Machine-learning estimates for materials that may not exist:

Calculations on amorphous Si7Sb28S65 (at.%) with ML-r2SCAN+rVV10 (remark: a learned potential made the glass) yield a density of 3.43 g/cc.
With ML-HSE06 hybrid DFT, we obtain for orthorhombic SrTh(CoO3)2 [Pmn21] a high-frequency dielectric constant ε_∞ of 5.88.
With ML-r2SCAN+U+rVV10, we obtain for monoclinic CoW2Cl10 [Cc] a formation energy from the elements of -0.97 eV atom⁻¹.
With ML-HSE06 hybrid DFT, we obtain for the (10-1) face of monoclinic Sr7Mo4O19 [C2/m] (from the bulk band edges) a VBM depth below vacuum of 7.09 eV.
With ML-r2SCAN+rVV10 with HSE06 band edges, we obtain for Al (001) on top of polar orthorhombic hafnia-structured ZrO2 (110) a Φ_Bn of 1.30 eV.
With ML-r2SCAN+rVV10 with HSE06 band edges, we obtain for an orthorhombic SrSnO3 (001)/1:2 ordered perovskite Ba3MgNb2O9 (11-20) stack a band offset VBM(SrSnO3) − VBM(Ba3MgNb2O9) of -0.16 eV.
With ML-r2SCAN+rVV10 with HSE06 band edges, we obtain for a cubic Ba2MgWO6 (100)/monoclinic ZnSiO3 (110) stack a band offset VBM(Ba2MgWO6) − VBM(ZnSiO3) of 1.11 eV.
With ML-r2SCAN+rVV10 with HSE06 band edges, we obtain for L12 Ni3Si (100) on top of rhombohedral NaTmS2 (10-14) (remark: this method failed a lab check; 4f levels left out) a Φ_Bn of 0.75 eV.
With ML-r2SCAN with HSE06 band edges, we obtain for the N_i defect in orthorhombic YSi3N5 [P212121] (remark: further charges may be stable) a trap level E_t − E_v (0/+) of 1.98 eV.
Calculations on W on O-terminated diamond(111) with ML-r2SCAN meta-GGA yield a γ_int of -3.36 J/m2.
Calculations on the (001) surface of Cr3W3Se4S4 [P2/m] with an ML model of the study of adsorption in HSE06+D4 (starting from r2SCAN's structures) yield an adsorption energy of fluorine from HSE06 with the D4 dispersion correction of 0.31 eV.
With ML-r2SCAN+rVV10, we obtain for trigonal Sb2Te (0001) grown on orthorhombic SrH2 (100) (remark: this method failed a lab check) a work per unit area to separate the interface into two free surfaces of 0.35 J/m2.
Calculations on a monoclinic ZnV2O6 (001)/monoclinic ScAl3N4 (010) [wurtzite (11-20)] stack with ML-r2SCAN+rVV10 with HSE06 band edges yield a band offset VBM(ZnV2O6) − VBM(ScAl3N4) of -1.19 eV.
With ML-r2SCAN+rVV10, we obtain for bilayer CoBiTe4 (remark: this method failed a lab check) an energy per unit area required to separate the layers of 0.482 J/m2.
With ML-r2SCAN meta-GGA, we obtain for amorphous Ge23As11Se40Te26 (remark: a learned potential made the glass) a static dielectric constant of 13.2.
Calculations on Cu3Au (111) on top of HfN (110) with ML-r2SCAN+rVV10 (remark: this method failed a lab check) yield a reversible work per unit area to separate the interface into two free surfaces of 3.01 J/m2.